Surrogate-model predictions

trigonal Ti3O(0001)/hexagonal WN(0001) interface / estimated r²SCAN+rVV10 / work of interfacial separation 7.8 J m⁻²
cubic ThN(100)/cubic Li3NbO4(100) interface / estimated r²SCAN+rVV10 (remark: this method failed a lab check: work of separation) / work of interfacial separation 1.3 J m⁻²
trigonal Co2AlSi2(11-20)/cubic Cu(111) interface / estimated r²SCAN+rVV10 / work of interfacial separation 3.3 J m⁻²
C2/c ZrMo2O8(20-1) on Pmn21 Cu2MgSiSe4(010) / estimated r²SCAN+rVV10 / work of interfacial separation 0.6 J m⁻²
Sr(001) coating on corundum-structured Al2O3(0001) / estimated r²SCAN+rVV10 (remark: this method failed a lab check: a work of adhesion's change between two substrates) / work of separation (WoS) 1.7 J m⁻²
cubic LaBi(100)/tetragonal ZnSb2O6(100) interface / estimated r²SCAN+rVV10 (remark: this method failed a lab check: work of separation) / work of interfacial separation 2 J m⁻²
Pm-3m Ni3Ge(111) on Pm-3m LaB6(111) / estimated r²SCAN+rVV10 / work of interfacial separation 2.5 J m⁻²
orthorhombic HfSi2(001)/hexagonal LaCu2(0001) interface / estimated r²SCAN+rVV10 / work of interfacial separation 3 J m⁻²
tetragonal Hf2Si(101)/orthorhombic IrSi(011) interface / estimated r²SCAN+rVV10 / work of interfacial separation 3.8 J m⁻²
orthorhombic CrB(010)/cubic MgSe2(100) interface / estimated r²SCAN+rVV10 (remark: this method failed a lab check: work of separation) / work of interfacial separation 2.4 J m⁻²
trigonal Pd3P2S8(0001)/rhombohedral NaErS2(0001) interface / estimated r²SCAN+rVV10 / work of interfacial separation 0.3 J m⁻²
tetragonal In(110)/rhombohedral Ni3C(10-14) interface / estimated r²SCAN+rVV10 / work of interfacial separation 3.1 J m⁻²
cubic Al(111)/cubic BaS(100) interface / estimated r²SCAN+rVV10 (remark: this method failed a lab check: work of separation) / work of interfacial separation 0.6 J m⁻²
cubic Na2Te(110)/tetragonal NaMgAs(001) interface / estimated r²SCAN+rVV10 / work of interfacial separation 0.3 J m⁻²
cubic Ca(110)/hexagonal WB2(0001) interface / estimated r²SCAN+rVV10 / work of interfacial separation 2.5 J m⁻²
cubic LaMg2(100)/tetragonal AgLaOS(001) interface / estimated r²SCAN+rVV10 (remark: this method failed a lab check: work of separation) / work of interfacial separation 2.8 J m⁻²
tetragonal In(001)/cubic ThP(100) interface / estimated r²SCAN+rVV10 / work of interfacial separation 1.1 J m⁻²
orthorhombic ScGe(001)/orthorhombic In4Se3(010) interface / estimated r²SCAN+rVV10 (remark: this method failed a lab check: work of separation) / work of interfacial separation 0.6 J m⁻²
P63/mmc Tm(10-11) on Pm-3n Cr3Si(100) / estimated r²SCAN+rVV10 / work of interfacial separation 3.5 J m⁻²
cubic YNi2(100)/tetragonal Nb4O5(100) interface / estimated r²SCAN+rVV10 / work of interfacial separation 3.3 J m⁻²
cubic NiMnSb(111)/cubic Pt(111) interface / estimated r²SCAN+rVV10 / work of interfacial separation 4.4 J m⁻²
Pnma Cr3C2(101) on Fd-3m Ge(110) / estimated r²SCAN+rVV10 (remark: this method failed a lab check: work of separation) / work of interfacial separation 2.9 J m⁻²
orthorhombic Y3Ge5(011)/orthorhombic Cu2GeTe3(010) interface / estimated r²SCAN+rVV10 / work of interfacial separation 1 J m⁻²
orthorhombic BaAg2(011)/cubic KCl(100) interface / estimated r²SCAN+rVV10 (remark: this method failed a lab check: work of separation) / work of interfacial separation 0.4 J m⁻²
Pm-3n W(110) on Ibam V6Si5(010) / estimated r²SCAN+rVV10 / work of interfacial separation 5.8 J m⁻²
rhombohedral RbTmS2(10-14)/rhombohedral Bi2Te3(0001) interface / estimated r²SCAN+rVV10 / work of interfacial separation 0.3 J m⁻²
tetragonal BaNb4O6(001)/tetragonal TaO2(100) interface / estimated r²SCAN+rVV10 / work of interfacial separation 1.2 J m⁻²
Pnnm CuSe2(010) on C2/c Cu6Sn5(100) / estimated r²SCAN+rVV10 / work of interfacial separation 0.9 J m⁻²
P42/mnm CoGa3(100) on P42/mnm MgF2(110) / estimated r²SCAN+rVV10 (remark: this method failed a lab check: work of separation) / work of interfacial separation 0.6 J m⁻²
cubic ScS(100)/cubic NaF(100) interface / estimated r²SCAN+rVV10 (remark: this method failed a lab check: work of separation) / work of interfacial separation 0.3 J m⁻²
tetragonal Ti4O5(101)/tetragonal CaZnF4(112) interface / estimated r²SCAN+rVV10 (remark: this method failed a lab check: work of separation) / work of interfacial separation 2.5 J m⁻²
Bi(0001) coating on MoB2(01−12) / estimated r²SCAN+rVV10 (remark: this method has passed no lab check, and failed one on pairs that react) / work of separation (WoS) 1.4 J m⁻²